These calculated values have been blurred a little, so none is exact.

Approximate r2SCAN+rVV10 | monolayer ZrSe3 on Ta2Se | unrelaxed work of separation W_sep | 0.2 J/m²
Our approximate r2SCAN+rVV10 estimate of the unrelaxed work of separation W_sep for monolayer α-In₂Se₃ (octahedral In down)/RhTe₂ is about 0.23 J/m².
Next is crystalline HfW on amorphous Al2O3 with 2 O/nm² between them (remark: a learned potential made the glass), where approximate r2SCAN puts the unrelaxed work of separation at about 3.6 J/m².
The approximate r2SCAN value of the unrelaxed work of separation for a-ZrO₂ with a crystalline Pt₃Nb metal gate, with 4.5 O/nm² at the interface (remark: a learned potential made the glass) is about 3.22 J/m².
The unrelaxed work of separation that approximate r2SCAN assigns to crystalline NbTiC2 on amorphous HfO2 with 4.5 O/nm² between them (remark: a learned potential made the glass) is 3.72 J/m².
